BaGeP2Se8 (space group P-3), at 300 K
functional: ML-r2SCAN+rVV10
phonon thermal conductivity parallel to c: 0.5 W/mK

monoclinic Sr₆TeSe₂S₃ (space group #12)
functional: ML-r2SCAN+rVV10
estimated SOC-corrected band gap: 2.1 eV